Estimates only: a machine-learned model predicted what each named method would give, and no value below is a calculation or measurement. Some random noise has been added.

At the ML-estimated DFT-HSE06 level, the binding energy (positive if they attract) (between neutral defects) for the Sn_Si–F_Si complex in diamond cubic Si (Fd-3m) is 1.3 eV.
The ML-estimated r2SCAN+rVV10 data give the work of separation (relaxed, with the impurity staying on whichever surface gives the lower energy) for an overlayer of Sr (111) on W-terminated WC (0001) (tungsten carbide structure) with N at a dose of 1.0e15 cm^-2 at the buried interface (remark: this method has passed no lab check, and failed one on pairs that react) as 2.9 J/m^2.
Question: For the vacancy-dopant cluster ZnSeV in diamond-cubic germanium (Fd-3m, cubic), what is the overall cluster binding energy (all species neutral, positive when more stable than the fully separated parts) in ML-estimated DFT-HSE06? Answer: 3.40 eV.
For an interstitial Hf atom adjacent to an interstitial W atom in rhombohedral lanthanum aluminate, the ML-estimated DFT-HSE06 pairing energy for neutral pair from neutral constituents (positive = bound) is 1.7 eV.
Next is the Ag (001)/ZrO₂ (100) (polar orthorhombic hafnia structure) boundary decorated with Si at a dose of 3.9e14 cm^-2 (remark: not checked against measurements), where ML-estimated DFT-r2SCAN puts the film-substrate work of separation (including relaxation, with the impurity remaining on the surface where it is more stable) at 0.7 J/m^2.
The value we adopt for the ML-estimated DFT-r2SCAN segregation energy per dopant atom of Al at an interstitial site at the junction of Os and Ge (100) (remark: an idealized interface) is about -3.1 eV.
